Estimates, from a fitted model

# ML-estimated shear modulus [GPa]; ML-estimated enthalpy of formation [eV/atom]; ML-estimated bulk modulus [gigapascals]; ML-estimated melting temperature [K]; ML-estimated volume per atom [Å³/atom]
TaSbFe2O8 [P42/mnm]: 99 -2.1 220 1723 10.96
CsAu3F10: 8.4 -1.4 17 510 16.61
Na2CdS2: 17.5 -1.1 35 1195 22.8
HgIn4P4Se: 28.3 -0.34 64 1217 25.8
SrEu2NiO5: 61 -2.9 130 1991 13.23
SrCoSn4: 30.1 -0.36 60 967 23.9
TmP: 66 -1.7 100 2935 21.8
ErBSe3: 24.0 -1.1 53 1304 22.3